Surrogate-model predictions for known or invented materials

[ML-DFT-r2SCAN] RbYO2 in P63/mmc, at 300 K: isotopically pure κ_ph = 8.8 W m-1 K-1
[ML-r2SCAN+rVV10] Ba3SbP3O in Pnma, no. 62: r2SCAN-BTE orientationally averaged lattice thermal conductivity at 300 K in the isotopically pure limit = 1.84 W m-1 K-1
[ML-DFT-r2SCAN] SrBe3GeN4 in Cm: r2SCAN-BTE orientationally averaged lattice thermal conductivity at 300 K in the isotopically pure limit = 15.0 W m-1 K-1
[ML-r2SCAN+U] AgTi4O9 in P4/n, no. 85, T/K = 300: isotopically pure κ_ph = 3.5 W m-1 K-1
[ML-DFT-r2SCAN] MnSn7O16 in P-31m, no. 162: r2SCAN-BTE orientationally averaged lattice thermal conductivity at 300 K in the isotopically pure limit = 26.3 W m-1 K-1
[ML-r2SCAN+rVV10] Ag2CuPSe4 in Pmn21, temperature: 300: r2SCAN-BTE orientationally averaged lattice thermal conductivity at 300 K in the isotopically pure limit = 0.43 W m-1 K-1
[ML-r2SCAN+rVV10] BeSO4 in P3_121, no. 152: r2SCAN-BTE orientationally averaged lattice thermal conductivity at 300 K in the isotopically pure limit = 7.0 W m-1 K-1
[ML-DFT-r2SCAN] RaMoO4 in R3, no. 146: r2SCAN-BTE orientationally averaged lattice thermal conductivity at 300 K in the isotopically pure limit = 1.08 W m-1 K-1
[ML-DFT-r2SCAN] ordered Cd0.2Zn0.8Te in I-4, no. 82, temperature: 300: r2SCAN-BTE orientationally averaged lattice thermal conductivity at 300 K in the isotopically pure limit = 8.4 W m-1 K-1
[ML-r2SCAN+rVV10] RbAgRe2O8 in C2/m, no. 12, T/K = 300: isotopically pure κ_ph = 0.63 W m-1 K-1
[ML-r2SCAN+rVV10] RbSr2BrCl4 in P1, no. 1, T/K = 300: isotopically pure κ_ph = 0.71 W m-1 K-1
[ML-DFT-r2SCAN] Cs2Hf4O9 in C2/m, no. 12: r2SCAN-BTE orientationally averaged lattice thermal conductivity at 300 K in the isotopically pure limit = 3.14 W m-1 K-1
[ML-DFT-r2SCAN] Sr2GeO3 in Pbcn, at 300 K: isotopically pure κ_ph = 3.3 W m-1 K-1
[ML-DFT-r2SCAN] SrCaSn2Ge2O10 in P21: r2SCAN-BTE orientationally averaged lattice thermal conductivity at 300 K in the isotopically pure limit = 2.67 W m-1 K-1
[ML-DFT-r2SCAN] LiBe4IrS7 in C2, no. 5, T/K = 300: isotopically pure κ_ph = 11.5 W m-1 K-1
[ML-DFT-r2SCAN] Tl2BaTa2O7 in I4/mmm, no. 139: r2SCAN-BTE orientationally averaged lattice thermal conductivity at 300 K in the isotopically pure limit = 2.99 W m-1 K-1